Estimated by a model fitted to DFT

ML-predicted HSE06 gives substitutional Sn on the Ga site in the first coordination shell of Mo occupying one Ga site in β-Ga2O3 a charge-conserving binding energy for Mo_Ga(+1) + Sn_Ga(+1) → Mo_Ga–Sn_Ga(+2) of -0.37 eV.
estimated HSE06 gives Mn occupying one Mo site adjacent to the Re_Mo substitutional defect in 2H-MoS2 (space group P63/mmc) a pair binding energy at total charge -1 of 0.06 eV.
ML-estimated HSE06 gives a complex of barium in place of one indium atom and a Ga_In substitution in zinc-blende InP a binding energy when E_F lies at the valence band's top of 0.35 eV.
estimated HSE06 predicts that substitutional Cr on the Si sublattice paired with the Si vacancy in 4H-SiC (space group P63mc) has a charge-conserving binding energy for Cr_Si(-1) + v_Si(-1) → Cr_Si–v_Si(-2) of 0.71 eV.
estimated HSE06 predicts that substitutional Sc on the Si sublattice beside S substituting for O in hafnon (HfSiO4) has a binding energy of the pair in charge state -2 of 0.04 eV.
ML-HSE06 predicts that substitutional S on the O site as a nearest neighbour of the Cd_Hf substitutional defect in monoclinic HfO2 has a neutral-state association energy of 3.74 eV.
ML-estimated HSE06 predicts that a complex of Nb occupying one Ga site and Zn substituting for Ga at nearest-neighbour separation in wurtzite GaN (space group P63mc) has a binding energy (positive if they attract) (Nb_Ga(+1) + Zn_Ga(-1) → Nb_Ga–Zn_Ga(0)) of 0.66 eV.
ML-predicted HSE06 predicts that the Ca-on-B substitution with K on the B sublattice as its nearest neighbour in zinc-blende BN has a binding energy associated with Ca_B(-1) + K_B(0) → Ca_B–K_B(-1) of 1.76 eV.
estimated HSE06 predicts that a complex of antimony replacing an aluminum atom and yttrium in place of one aluminum atom in sapphire (Al2O3) has a charge-neutral pair binding energy of 0.25 eV.
ML-HSE06 predicts that the Li_Ga-C_i complex in zinc-blende GaAs (space group F-43m) has a binding energy for all-neutral constituents of 1.99 eV.
estimated HSE06 gives the nearest-neighbour pair of a single La atom replacing Zn and a single Zn interstitial in wurtzite ZnO (space group P63mc) a charge-conserving binding energy for La_Zn(+1) + Zn_i(+2) + 2 e⁻ → La_Zn–Zn_i(+1) of -0.3 eV.
ML-estimated HSE06 predicts that a single Zr atom replacing Al in the first coordination shell of the N-on-Al substitution in wurtzite AlN has a binding energy (positive if they attract) (N_Al(+1) + Zr_Al(+1) → N_Al–Zr_Al(+2)) of 0.14 eV.
ML-predicted HSE06 predicts that substitutional Ge on the Si site as a nearest neighbour of a single Ni interstitial in c-Si has a binding energy of the 0 complex of -0.07 eV.
ML-predicted HSE06 predicts that Al on Ge's site next to interstitial Ge in α-Ge has a binding energy (positive if they attract) (Al_Ge(-1) + Ge_i(+2) → Al_Ge–Ge_i(+1)) of 1.28 eV.
estimated HSE06 predicts that the Ge_C-Ru_C complex in diamond (C) has a binding energy (positive if they attract) (Ge_C(0) + Ru_C(+2) → Ge_C–Ru_C(+2)) of -0.54 eV.